The numbers that follow are not calculations or measurements: all are machine-learned estimates of what the specified method would give. Some random noise has been added.

ML-r²SCAN predicts the segregation energy per atom (most stable interface position minus a position inside the semiconductor) for substitutional Si on the Ge site sitting between the Y5Ge3 (Mn5Si3 type) film and the Ge(111) surface (remark: an idealized interface) to be 0.2 eV.
For an interface between YZn3 and Si(110) containing the F interstitial (remark: an idealized interface), the interface segregation energy (referenced to the dopant inside the semiconductor, negative if the best interface site attracts it) expected from ML-r²SCAN is -1.78 eV.
We consider a substitutional Zn atom located at the Ge(111)/ScAs (rock salt) boundary (remark: an idealized interface), for which the ML-r²SCAN segregation energy (minimum dopant energy over interface sites minus its energy within the semiconductor) is -0.99 eV.
Question: For interstitial Mn sitting between the amorphous In0.9P0.1O1.6 film and the Si(001) surface (remark: an idealized interface; a learned potential made the glass), what is the segregation energy per dopant atom in ML-r²SCAN? Answer: -0.2 eV.
For reference, the ML-r²SCAN interface segregation energy for Au at an interstitial site at the interface of Si(001) with an overlayer of V3Ge (remark: an idealized interface) is about -3.04 eV.
For substitutional In placed at the Sr-on-SiGe(001) interface (remark: an idealized interface), the segregation energy per atom (most stable interface position minus a position inside the semiconductor) at the ML-r²SCAN level of theory is about -1.42 eV.
Q: What is the ML-r²SCAN segregation energy per dopant atom for In occupying one Si site at an interface site in the Bi/Si(001) stack (remark: an idealized interface)? A: -1.16 eV.
For an interface between Re2P (relaxed from COD 9009204) and Si(001) containing an extra Mo atom between lattice sites (remark: an idealized interface), we find the ML-r²SCAN dopant segregation energy (best interface site relative to the semiconductor interior, negative if the interface is preferred) to be -2.8 eV.
We report the ML-r²SCAN interface segregation energy for substitutional As on the Si site at the boundary between Si(110) and a film of Pt7Cu (remark: an idealized interface) as -0.67 eV.
The predicted segregation energy (final minus initial energy as the dopant leaves the semiconductor interior for the best interface site) for Be occupying one Si site at the junction of LaSn3 and Si(110) (remark: an idealized interface), using ML-r²SCAN, is about -2.5 eV.
